Estimates for ideal, clean interfaces

[ML-estimated r2SCAN+rVV10] tetragonal MoO2 (100)/TiSi2 (010) (Fddd): work of separation = 2.5 J/m²
[ML-estimated r2SCAN+rVV10] tetragonal CuAl2 (110)/tetragonal Ta2Si (112): work of separation = 4.2 J/m²
[ML-estimated r2SCAN+rVV10] P-3m1 Er2O2Se(0001) on Fm-3m PbSe(111): work of separation = 0.3 J/m²
[ML-estimated r2SCAN+rVV10] cubic CdS (100)/cubic CsPbCl3 (100): work of separation = 0.7 J/m²